Estimates for ideal, clean interfaces

compound; theory; remark; W_sep [J/m2]
P2/c GdTaO4(010) with an I4/mcm Ta2Si(211) overlayer; surrogate r2SCAN+rVV10; this method failed a lab check: work of separation; 1.45
P-4m2 AlInAs2(001) [zincblende (100)] with a P6/mmm MgB2(10-10) overlayer; surrogate r2SCAN+rVV10; this method failed a lab check: work of separation; 1.54
Cmcm CaAg(111) on Pnma HfSi(001); surrogate r2SCAN+rVV10; -; 1.75
Pnma Ir3Si4(100) with a P21/c Pd7Se2(001) overlayer; surrogate r2SCAN+rVV10; -; 3.72